Surrogate-model predictions

AlTaO4 (010)/P (010); estimated r2SCAN+rVV10; separation work 0.36 J/m²
PdCoO2 (01-12)/Ti3AlN (100); estimated r2SCAN+rVV10; separation work 3.36 J/m²
Co2MnAl (110)/Ta4AlC3 (0001); estimated r2SCAN+rVV10; separation work 4.67 J/m²
Sr-ended SrSnO3 (010) (orthorhombic perovskite type) covered by W (110); estimated r2SCAN+rVV10 (remark: this method failed a lab check: a work of adhesion's change between two substrates); ideal work of separation (W_sep) 1.35 J/m²
NiSb2 (010)/PtS (101); estimated r2SCAN+rVV10 (remark: this method failed a lab check: work of separation); separation work 1.08 J/m²
LaSn3 (100)/LaSe (100); estimated r2SCAN+rVV10; separation work 1.43 J/m²
Cu2ZnGeS4 (110)/Gd3NbO7 (100); estimated r2SCAN+rVV10; separation work 1.37 J/m²
Ni3Si (100)/HfN (100); estimated r2SCAN+rVV10; separation work 3.66 J/m²
Ta (110)/MgSiAs2 (110); estimated r2SCAN+rVV10 (remark: this method failed a lab check: work of separation); separation work 2.66 J/m²
Fe3C (010)/NiSi (011); estimated r2SCAN+rVV10; separation work 3.52 J/m²
MgH2 (100)/PrSF (001); estimated r2SCAN+rVV10; separation work 0.66 J/m²
Sn (110)/NbRu (101); estimated r2SCAN+rVV10; separation work 2.76 J/m²